Values estimated by a neural network for materials that may not exist (not calculations)

Formula; Theory; Remark; p-SBH [eV]
film of TiRh₃ on Si(100), with interfacial Ir; ML-r²SCAN with HSE06 band edges; this method failed a lab check; 0.46
film of Y₅Si₃ on In₂AsP(001); ML-r²SCAN with HSE06 band edges; this method failed a lab check; 1.03
film of RhTe₂ on Si(111), with interfacial Zn; ML-r²SCAN with HSE06 band edges; this method failed a lab check; 0.54
BeAu on Cd2SeTe(110); ML-r²SCAN with HSE06 band edges; this method failed a lab check; 1.14
film of CaMg₂ on 3C-SiC(100); ML-r²SCAN with HSE06 band edges; this method failed a lab check; 1.82
Cu2Sb on 4H-SiC(0001); ML-r²SCAN with HSE06 band edges; this method failed a lab check; 1.83
film of Y₂C on GaAs(100); ML-r²SCAN with HSE06 band edges; this method failed a lab check; 1.00
Nb3Sb on ZnO(000-1); ML-r²SCAN with HSE06 band edges; this method failed a lab check; 2.33
CoSi on AlGaN2(0001); ML-r²SCAN with HSE06 band edges; this method failed a lab check; 2.56
film of TaB on 3C-SiC(110); ML-r²SCAN with HSE06 band edges; this method failed a lab check; 1.66
RuAl on 4H-SiC(000-1); ML-r²SCAN with HSE06 band edges; this method failed a lab check; 1.30
film of YRh₂ on Ge(100); ML-r²SCAN with HSE06 band edges; this method failed a lab check; 0.25
film of Hf₂Pd on AlSb(001); ML-r²SCAN with HSE06 band edges; this method failed a lab check; 0.67
film of ReSi on AlGaN₂(10-10); ML-r²SCAN with HSE06 band edges; this method failed a lab check; 2.75
HfGa3 on AlN(10-10); ML-r²SCAN with HSE06 band edges; this method failed a lab check; 3.30
film of ScH₂ on InGaP₂(001); ML-r²SCAN with HSE06 band edges; this method failed a lab check; 1.13
film of Fe₅Si₃ on AlGaN₂(0001); ML-r²SCAN with HSE06 band edges; this method failed a lab check; 2.66
TiIr on Ga2AsSb(001); ML-r²SCAN with HSE06 band edges; this method failed a lab check; 0.35
film of ZrSi on InAlP₂(110); ML-r²SCAN with HSE06 band edges; this method failed a lab check; 1.27
film of TiAl on 4H-SiC(000-1); ML-r²SCAN with HSE06 band edges; this method failed a lab check; 2.25
film of ScNi₂ on O-terminated diamond(111); ML-r²SCAN with HSE06 band edges; this method failed a lab check; 1.53
film of TiRh₃ on AlSb(001); ML-r²SCAN with HSE06 band edges; this method failed a lab check; 0.47
film of CoSn₂ on AlGaN₂(10-10); ML-r²SCAN with HSE06 band edges; this method failed a lab check; 2.29
film of ZrVSi on β-Ga₂O₃(001); ML-r²SCAN with HSE06 band edges; this method failed a lab check; 4.23